Learned estimates of DFT results for real and hypothetical materials:

When PdZn/c-BN(001) is calculated with ML-r2SCAN with HSE06 band edges (remark: this method failed a lab check), the barrier height Φ_Bn is 3.25 eV.
When ReSi/β-Ga₂O₃(001) is calculated with ML-r2SCAN with HSE06 band edges (remark: this method failed a lab check), the barrier height Φ_Bn is 0.28 eV.
We ran ML-r2SCAN with HSE06 band edges on ScCo₂/3C-SiC(110) (remark: this method failed a lab check) and found that its barrier height Φ_Bn is 0.51 eV.
When Ca on AlN(000-1) is calculated with ML-r2SCAN with HSE06 band edges (remark: this method failed a lab check), the barrier height Φ_Bn is 2.41 eV.
We ran ML-r2SCAN with HSE06 band edges on YTe/AlSb(001) (remark: this method failed a lab check) and found that its barrier height Φ_Bn is 0.94 eV.
When PtSn2 on CdZnTe2(110) is calculated with ML-r2SCAN with HSE06 band edges (remark: this method failed a lab check), the barrier height Φ_Bn is 0.72 eV.
When YAg/F-terminated diamond(110) is calculated with ML-r2SCAN with HSE06 band edges (remark: this method failed a lab check), the barrier height Φ_Bn is 0.76 eV.
We ran ML-r2SCAN with HSE06 band edges on ScRe₂/β-Ga₂O₃(2̄01) (remark: this method failed a lab check) and found that its barrier height Φ_Bn is -0.19 eV.
We ran ML-r2SCAN with HSE06 band edges on LuB₂/Si(001), with H segregation (remark: this method failed a lab check) and found that its barrier height Φ_Bn is 0.29 eV.
We ran ML-r2SCAN with HSE06 band edges on LaIr2 on InAlAs2(001) (remark: this method failed a lab check) and found that its barrier height Φ_Bn is 0.28 eV.
When PtSn4 on InAlP2(001) is calculated with ML-r2SCAN with HSE06 band edges (remark: this method failed a lab check), the barrier height Φ_Bn is 1.18 eV.
When Mn₃Si/AlGaAs₂(001) is calculated with ML-r2SCAN with HSE06 band edges (remark: this method failed a lab check), the barrier height Φ_Bn is 0.89 eV.
We ran ML-r2SCAN with HSE06 band edges on TaIr/c-BN(001) (remark: this method failed a lab check) and found that its barrier height Φ_Bn is 3.33 eV.
When NbSn₂/InGaAs₂(001) is calculated with ML-r2SCAN with HSE06 band edges (remark: this method failed a lab check), the barrier height Φ_Bn is 0.00 eV.
We ran ML-r2SCAN with HSE06 band edges on MgIn/GaN(101̄0) (remark: this method failed a lab check) and found that its barrier height Φ_Bn is 1.06 eV.
When Hf2Au on Ge(001) is calculated with ML-r2SCAN with HSE06 band edges (remark: this method failed a lab check), the barrier height Φ_Bn is 0.41 eV.